Properties predicted by machine learning for real and hypothetical materials.

When In0.125Al0.5625Ga0.3125As/In0.4375Ga0.5625As0.3125Sb0.6875 on InAs(001) is calculated with ML-HSE06 + SOC (remark: this method failed a lab check), the electron barrier from the first layer into the second is -0.17 eV. When a neutral antimony monovacancy in SbNb₃N₂ in P6₃/mmc (Sb-rich conditions) is calculated with ML-r2SCAN meta-GGA, the defect formation energy is 0.40 eV. We ran ML-r2SCAN and r2SCAN+rVV10 on Ga₂SbP in P4̄m2 and found that its static permittivity is 14.3. We ran ML-r2SCAN meta-GGA on Mg6Al4Zn2Hg9 in F-43m and found that its bulk modulus is 60 GPa.